Machine-learning estimates, not calculations

| Compound | Theory | Work of separation [J m⁻²] |
|---|---|---|
| rhombohedral BaNiF6(10-10) with a tetragonal Bi2O2Te(101) overlayer | surrogate r²SCAN+rVV10 | 0.76 |